Task: estimate the ML-HSE06 hybrid DFT result for C5H5NTeCl [P-1].
Answer: estimated electronic band gap 2.4 eV

Task: estimate the ML-GW (G0W0 from r²SCAN) result for Ba2ZnWO6 [P21/c].
Answer: estimated electronic band gap 4.8 eV

Task: estimate the ML-GW (G0W0 from HSE06) result for HgIn₄As₄S [#160].
Answer: estimated electronic band gap 0.4 eV

Task: estimate the ML-DD-r²SCANH with spin-orbit coupling result for LiAgSc₂S₄ [#82].
Answer: estimated electronic band gap 3.6 eV

Task: estimate the ML-HSE06 hybrid DFT result for K3NbO4 [Pnma].
Answer: estimated electronic band gap 5.5 eV

Q: What does ML-HSE06 hybrid DFT give for Ni₂Se₃ [#167]?
A: The estimated electronic band gap is 0.0 eV.

Q: What does ML-HSE06 hybrid DFT give for Ca₂LaYGd₂O₈ [#11]?
A: The estimated electronic band gap is 4.6 eV.

Task: estimate the ML-DD-RSH-CAM with spin-orbit coupling result for Sn15TiO17 [Pmm2].
Answer: estimated electronic band gap 2.3 eV